amorphous B64H29C7 at 1.861 g/cm³ was studied in ML-r2SCAN+rVV10 (remark: a learned potential made the glass), where its Young's modulus equals 175 GPa. CuW glass (atomic ratio Cu:W = 58:42) was studied in ML-r²SCAN (remark: a learned potential made the glass; the modulus is about 15% above a fully relaxed glass's), where its Young's modulus equals 140 GPa. Within ML-r2SCAN+rVV10, amorphous SnBaTe (atomic ratio Sn:Ba:Te = 32:13:55) (remark: a learned potential made the glass) is found to have a Young's modulus of 24.1 GPa. amorphous GeSbSe (atomic ratio Ge:Sb:Se = 54:12:34) was studied in ML-r2SCAN+rVV10 (remark: a learned potential made the glass), where its Young's modulus equals 41.6 GPa. Within ML-r²SCAN, FeTaB glass (atomic ratio Fe:Ta:B = 74:7:19) (remark: a learned potential made the glass; the modulus is about 15% above a fully relaxed glass's) is found to have a Young's modulus of 173 GPa. amorphous In27Sb23Se50 was studied in ML-r2SCAN+rVV10 (remark: a learned potential made the glass), where its Young's modulus equals 29.8 GPa. amorphous InAsSe (atomic ratio In:As:Se = 27:22:51) was studied in ML-r2SCAN+rVV10 (remark: a learned potential made the glass), where its Young's modulus equals 29.0 GPa. tungsten glass (ρ = 3.254 g/cm³) was studied in ML-r2SCAN+rVV10 (remark: a learned potential made the glass), where its Young's modulus equals 457 GPa. Within ML-r2SCAN+rVV10, amorphous TaN (atomic ratio Ta:N = 65:35, ρ = 2.564 g/cm³) (remark: a learned potential made the glass) is found to have a Young's modulus of 280 GPa. Within ML-r2SCAN+rVV10, amorphous In–Sn–Mg–Ga–O (22.3 at.% In, 10.8 at.% Sn, 3.1 at.% Mg, 2.3 at.% Ga and 61.5 at.% O) (remark: a learned potential made the glass) is found to have a Young's modulus of 115 GPa. Within ML-r2SCAN+rVV10, amorphous Sb70Ge13S17 (remark: a learned potential made the glass) is found to have a Young's modulus of 32.7 GPa. amorphous Si–Sr–O (27.3 at.% Si, 9.1 at.% Sr and 63.6 at.% O) was studied in ML-r2SCAN+rVV10 (remark: a learned potential made the glass), where its Young's modulus equals 62 GPa.